A fitted model's guesses for possibly hypothetical materials (not first-principles results).

ML-r2SCAN meta-GGA run on monoclinic LiSnTe2 (space group C2/c, No. 15) finished: interband ε2 (1 eV) = 6
ML-r2SCAN meta-GGA run on tetragonal LaAg6Fe2 (space group P4/mmm, No. 123) finished: interband ε2 (1 eV) = 46
ML-r2SCAN meta-GGA run on YHfZn2Cr6Cu5 (space group P3m1) finished: interband ε2 (1 eV) = 41
ML-r2SCAN meta-GGA run on trigonal Mg2Ni2Sn2N (space group P3m1, No. 156) finished: interband ε2 (1 eV) = 22
ML-r2SCAN meta-GGA run on Eu4Y14Mg3Al36 (space group Im-3m) finished: interband ε2 (1 eV) = 42
ML-r2SCAN meta-GGA run on cubic MgHfNiCu (space group F-43m, No. 216) finished: interband ε2 (1 eV) = 20
ML-r2SCAN meta-GGA run on tetragonal Zr3Mn2Ga (space group P4/mmm, No. 123) finished: interband ε2 (1 eV) = 40
ML-r2SCAN meta-GGA run on monoclinic Ta4WIr5 (space group C2/m, No. 12) finished: interband ε2 (1 eV) = 28
ML-r2SCAN meta-GGA run on orthorhombic La2Li3Ga5 (space group Ibam, No. 72) finished: interband ε2 (1 eV) = 27
ML-r2SCAN meta-GGA run on tetragonal HfSi4Rh (space group P4/nmm, No. 129) finished: interband ε2 (1 eV) = 33
ML-r2SCAN meta-GGA run on monoclinic PdCu2Zn (space group C2/m, No. 12) finished: interband ε2 (1 eV) = 21
ML-r2SCAN meta-GGA run on Y8In (space group I4/mmm) finished: interband ε2 (1 eV) = 38